Estimates for ideal, clean interfaces

| crystal | theory | remark | work of separation [J/m²] |
|---|---|---|---|
| NiSb (10-11)/Ge2Sb2Te5 (0001) | ML-predicted r²SCAN+rVV10 | this method failed a lab check: work of separation | 1.06 |
| InAs (110)/RbErO2 (10-14) | ML-predicted r²SCAN+rVV10 | - | 0.5 |
| Mg (0001)/LaPd3 (110) | ML-predicted r²SCAN+rVV10 | - | 2.68 |
| CuAu3 (111)/ThSe (100) | ML-predicted r²SCAN+rVV10 | - | 2.08 |
| Ni (001)/HfC (110) | ML-predicted r²SCAN+rVV10 | this method has passed no lab check, and failed one on pairs that react | 4.67 |
| CuGaO2 (01-12)/GaP (110) | ML-predicted r²SCAN+rVV10 | - | 0.51 |
| Al(001) on Ta3N5(011) (pseudobrookite structure) | ML-predicted r²SCAN+rVV10 | this method failed its lab check | 1.39 |
| Ba4Ta2O9 (0001)/Mg2GeO4 (111) | ML-predicted r²SCAN+rVV10 | - | 0.93 |